Crystal; Space group; System; Method; Remark; Result
TiSi3; Pmma, No. 51; -; ML-DFT-r2SCAN; -; resistivity at 300 K 21 μΩ cm
Sr3Ga3SbSi2O14; P321, No. 150; gallium-site manganese (Mn_Ga); ML-r²SCAN with HSE06 band edges; further charges may be stable; transition level above valence band (+1/0) 2.5 eV